Approximate values: calculated results with some random noise added.

With approximate r²SCAN+rVV10 with HSE06 band edges, the VBM of La2O3 relative to Si3N4 for a trigonal La2O3 (0001)/hexagonal Si3N4 (0001) heterostructure is -2.90 eV.
In the approximate r²SCAN+rVV10 with HSE06 band edges description of an orthorhombic YF3 (010)/orthorhombic In4Te3 (010) heterostructure, the VBM of YF3 relative to In4Te3 is about -6.3 eV.
If approximate r²SCAN+rVV10 with HSE06 band edges is used for a cubic C (111)/hexagonal WSe2 (0001) heterostructure, the resulting VBM of C relative to WSe2 is about -1.6 eV.
Our approximate r²SCAN+rVV10 with HSE06 band edges estimate of the VBM of Ba4As2O relative to CaCO3 for a tetragonal Ba4As2O (001)/rhombohedral CaCO3 (10-14) heterostructure is 3.75 eV.
Our approximate r²SCAN+rVV10 with HSE06 band edges estimate of the VBM of CaTe relative to CaCd2Sb2 for a cubic CaTe (100)/trigonal CaCd2Sb2 (10-11) heterostructure is about -1.5 eV.
If you need the VBM of RuSi relative to RbDyS2 for P213 RuSi(110) on R-3m RbDyS2(10-11) (remark: 4f levels left out), approximate r²SCAN+rVV10 with HSE06 band edges gives about 2.6 eV.
Using approximate r²SCAN+rVV10 with HSE06 band edges, we find that the VBM of AlGaAs2 relative to P2O5 for a tetragonal AlGaAs2 (100) [zincblende (110)]/orthorhombic P2O5 (100) heterostructure is 4.03 eV.
We report the approximate r²SCAN+rVV10 with HSE06 band edges VBM of HfSe3 relative to Mg3P2O8 for a monoclinic HfSe3 (10-1)/monoclinic Mg3P2O8 (011) heterostructure as 3.99 eV.
With approximate r²SCAN+rVV10 with HSE06 band edges, the VBM of SnO relative to Ba3GeO for a tetragonal SnO (001)/orthorhombic Ba3GeO (010) heterostructure is 0.3 eV.
In this work, the VBM of Al2TiO5 relative to Te for an orthorhombic Al2TiO5 (010)/trigonal Te (10-10) heterostructure at the approximate r²SCAN+rVV10 with HSE06 band edges level is about -4.33 eV.
In approximate r²SCAN+rVV10 with HSE06 band edges, the VBM of YNiSb relative to LaGaO3 associated with a cubic YNiSb (110)/orthorhombic LaGaO3 (001) heterostructure is 3.6 eV.
Here the VBM of LaLuO3 relative to AgBr for an orthorhombic LaLuO3 (100)/cubic AgBr (110) heterostructure is given by approximate r²SCAN+rVV10 with HSE06 band edges as about -1.03 eV.
